{"formula": "amorphous Sb19Ag17Ge10Se54", "xc": "ML-r²SCAN", "remark": "a learned potential made the glass", "total dielectric constant (electronic + ionic)": 20.6}
{"formula": "Sc3Ni4Ga2", "sg": "C2/m", "xc": "ML-r²SCAN", "ΔEf [eV atom⁻¹]": -0.57}
{"formula": "In7La24N32Zn", "sg": "P63/m, No. 176", "xc": "ML-r2SCANh", "ΔEf [eV atom⁻¹]": -1.18}
{"formula": "Fd-3m Lu2Ti2O7 (110)/Pn-3m Cu2O (110) stack", "xc": "ML-r2SCAN+rVV10 with HSE06 band edges", "valence band lineup (Lu2Ti2O7 measured from Cu2O) [eV]": -2.73}
{"formula": "glassy Ti0.61Bi0.32Ta0.07O1.875", "xc": "ML-r2SCAN+rVV10", "remark": "a learned potential made the glass", "ΔEf [eV atom⁻¹]": -2.75}
{"formula": "C8H14N2O9Ca(110) surface", "sg": "C2/c, No. 15", "case": "from the bulk band edges", "xc": "ML-HSE06", "ionization energy [eV]": 7.27}
{"formula": "Pnma Nb2C (100)/4H SiC (11-20) stack", "xc": "ML-r2SCAN+rVV10 with HSE06 band edges", "remark": "this method failed a lab check", "n-SBH [eV]": 1.60}
{"formula": "MoN on a-SiO2", "xc": "ML-r²SCAN", "remark": "a learned potential made the glass; this method failed a lab check", "effective work function [eV]": 4.13}
{"formula": "GaNNpO", "sg": "P4/mmm, No. 123", "xc": "ML-r²SCAN", "predicted VBM–CBM gap [eV]": 0.00}
{"formula": "Co2Cs7F18K2Ti", "sg": "I4/mmm, No. 139", "xc": "ML-r2SCAN+U", "effective mass of holes [m₀]": 37}
{"formula": "Al7La2Pd2Sr", "sg": "R-3m, No. 166", "xc": "ML-r²SCAN", "ΔEf [eV atom⁻¹]": -0.63}
{"formula": "Ba2FeV2O8(OH)", "sg": "P21/m", "case": "(001) surface, from the bulk band edges", "xc": "ML-HSE06", "ionization energy [eV]": 7.09}
{"formula": "CuH4O6P2", "sg": "P21/c, No. 14", "xc": "ML-r²SCAN", "high-frequency dielectric constant ε∞": 2.75}
{"formula": "Mo2N5Y(101) surface", "sg": "Pmmn, No. 59", "xc": "ML-r²SCAN", "surface energy σ [J/m²]": 0.95}
{"formula": "glassy SiAlScOxNy (Si:Al:Sc = 58:26:16, O:N = 77:23)", "xc": "an ML model of a learned potential", "density ρ [g/cm^3]": 2.79}
{"formula": "As2CdGe", "sg": "I-42d, No. 122", "case": "vanadium on the Cd site", "xc": "ML-HSE06", "remark": "further charges may be stable", "transition level ε(1+/0) measured from the VBM [eV]": 0.24}
{"formula": "Cs2PbS2", "sg": "P-1, No. 2", "xc": "ML-r2SCANh", "remark": "without LO-TO splitting", "highest optical phonon frequency at Γ [1/cm]": 289}
{"formula": "As4F13Rb", "sg": "I-4, No. 82", "xc": "ML-HSE06", "predicted VBM–CBM gap [eV]": 6.93}
{"formula": "Ca9Ga8O24Sr3", "sg": "P1, No. 1", "xc": "ML-r²SCAN", "shear modulus [GPa]": 46.1}
{"formula": "O9Sr3W2", "sg": "R-3c, No. 167", "case": "V_O", "xc": "ML-r2SCAN with HSE06 band edges", "remark": "further charges may be stable", "transition level ε(1+/0) measured from the VBM [eV]": 3.60}
{"formula": "N11Sc2Ti12", "sg": "Pbam, No. 55", "xc": "ML-r²SCAN", "ΔEf [eV atom⁻¹]": -1.82}
{"formula": "In0.4375Ga0.5625As0.5625P0.4375/InxAl1−xAs (x = 0.625) heterojunction on a (001) In0.625Ga0.375As substrate", "xc": "ML-HSE06 + spin-orbit coupling", "remark": "this method failed a lab check", "conduction band lineup (In0.625Al0.375As measured from In0.4375Ga0.5625As0.5625P0.4375) [eV]": 0.13}
{"formula": "P3121 BaZnO2 (0001)/P-3m1 HfS2 (0001) stack", "xc": "ML-r2SCAN+rVV10 with HSE06 band edges", "valence band lineup (BaZnO2 measured from HfS2) [eV]": 0.09}
{"formula": "F-43m CdSe(100) on Fm-3m MgO(100)", "xc": "ML-r2SCAN+rVV10 with HSE06 band edges", "valence band lineup (CdSe measured from MgO) [eV]": 1.55}